Calculated results with some random noise added

## GaN (gallium(III) nitride), Fe$_{Ga}$–Cd$_{Ga}$ center
approximate hybrid DFT (HSE06) results
complex binding energy (Cd$_{Ga}$ (q = -1) + Fe$_{Ga}$ (q = 0) ⇌ (Cd$_{Ga}$-Fe$_{Ga}$) (q = -1), energy released on pairing): 0.12 eV

## α-Al2O3 [R-3c], Ti on Al's site next to interstitial H
approximate hybrid DFT (HSE06) results
complex binding energy (Ti$_{Al}$ (q = 0) + H$_{i}$ (q = -1) ⇌ (Ti$_{Al}$-H$_{i}$) (q = -1), energy released on pairing): 1.5 eV

## monoclinic hafnia, W$_{Hf}$–Ba$_{Hf}$ center
approximate hybrid DFT (HSE06) results
remark: the host may rearrange around Ba_Hf–W_Hf(+3); the host may rearrange around Ba_Hf(+1); a lower state of Ba_Hf(+1) may be missing
complex binding energy (Ba$_{Hf}$ (q = +1) + W$_{Hf}$ (q = +2) ⇌ (Ba$_{Hf}$-W$_{Hf}$) (q = +3), energy released on pairing): -0.13 eV